Surrogate-model predictions

{"compound": "HfIr3(100) with a Sc2C(10-10) overlayer", "method": "estimated r2SCAN+rVV10", "work of separation [J m⁻²]": 4.3}
{"compound": "AcCl3(10-10) with a Ta(110) overlayer", "method": "estimated r2SCAN+rVV10", "remark": "this method failed a lab check: work of separation", "work of separation [J m⁻²]": 0.72}
{"compound": "Sc(0001) on ZnF2(100) (rutile structure)", "method": "estimated r2SCAN+rVV10", "remark": "this method has passed no lab check, and failed one on pairs that react", "work of separation [J m⁻²]": 3.34}
{"compound": "Pd5B2(100) with an Al(100) overlayer", "method": "estimated r2SCAN+rVV10", "work of separation [J m⁻²]": 3.64}